# A fitted model's guesses (not first-principles results)

[an ML model of a dielectric-dependent hybrid+SOC] β-Al0.5In0.25Ga1.25O3–β-(Al0.375Ga0.625)2O3 heterointerface, strained to β-Al0.5Ga1.5O3 (001) (remark: this method failed a lab check): VBM of β-Al0.5In0.25Ga1.25O3 relative to β-Al0.75Ga1.25O3 = 0.15 eV
[an ML model of a dielectric-dependent hybrid+SOC] β-(Al0.375Ga0.625)2O3–β-(Al0.75In0.25)2O3 heterointerface, strained to β-Al0.75Ga1.25O3 (001) (remark: this method failed a lab check): VBM of β-Al0.75Ga1.25O3 relative to β-Al1.5In0.5O3 = 0.11 eV
[an ML model of a dielectric-dependent hybrid+SOC] β-(Al0.625Ga0.375)2O3–β-Al0.25In0.25Ga1.5O3 heterointerface, strained to β-AlGaO3 (−201) (remark: this method failed a lab check): VBM of β-Al1.25Ga0.75O3 relative to β-Al0.25In0.25Ga1.5O3 = -0.48 eV
[an ML model of a dielectric-dependent hybrid+SOC] PbSnO3/Sr0.5Pb0.5Hf0.75Ti0.25O3 on SrTiO3(001) (remark: this method failed a lab check): VBM of PbSnO3 relative to Sr0.5Pb0.5Hf0.75Ti0.25O3 = -0.36 eV
[an ML model of a dielectric-dependent hybrid+SOC] Na0.5Ag0.5NbO3–AgTaO3 heterointerface, strained to SrTiO3 (001) (remark: this method failed a lab check): VBM of Na0.5Ag0.5NbO3 relative to AgTaO3 = 0.18 eV
[an ML model of a dielectric-dependent hybrid+SOC] β-Al0.75In0.5Ga0.75O3–β-AlGaO3 heterointerface, strained to β-Al0.5Ga1.5O3 (010) (remark: this method failed a lab check): VBM of β-Al0.75In0.5Ga0.75O3 relative to β-AlGaO3 = 0.10 eV
[an ML model of a dielectric-dependent hybrid+SOC] Ba0.5Pb0.5Hf0.25Ti0.75O3–PbSn0.25Ti0.75O3 heterointerface, strained to NaTaO3 (001) (remark: this method failed a lab check): VBM of Ba0.5Pb0.5Hf0.25Ti0.75O3 relative to PbSn0.25Ti0.75O3 = -0.21 eV
[an ML model of a dielectric-dependent hybrid+SOC] Y0.5Bi0.5Ga0.25Lu0.75O3–Sr0.5Pb0.5Zr0.25Sn0.75O3 heterointerface, strained to SrSnO3 (001) (remark: this method failed a lab check): VBM of Y0.5Bi0.5Ga0.25Lu0.75O3 relative to Sr0.5Pb0.5Zr0.25Sn0.75O3 = 0.56 eV
[an ML model of a dielectric-dependent hybrid+SOC] PbZrO3–Ba0.5Ca0.5TiO3 heterointerface, strained to PrScO3 (001) (remark: this method failed a lab check): VBM of PbZrO3 relative to Ba0.5Ca0.5TiO3 = 0.62 eV
[an ML model of a dielectric-dependent hybrid+SOC] β-AlGaO3–β-(Al0.75Ga0.25)2O3 heterointerface, strained to β-AlIn0.25Ga0.75O3 (001) (remark: this method failed a lab check): VBM of β-AlGaO3 relative to β-Al1.5Ga0.5O3 = 0.17 eV
[an ML model of a dielectric-dependent hybrid+SOC] KTaO3–NaSbO3 heterointerface, strained to KSbO3 (001) (remark: this method failed a lab check): VBM of KTaO3 relative to NaSbO3 = 0.39 eV
[an ML model of a dielectric-dependent hybrid+SOC] β-(In0.125Ga0.875)2O3–β-Al0.5In0.5GaO3 heterointerface, strained to β-Al0.5Ga1.5O3 (010) (remark: this method failed a lab check): VBM of β-In0.25Ga1.75O3 relative to β-Al0.5In0.5GaO3 = -0.25 eV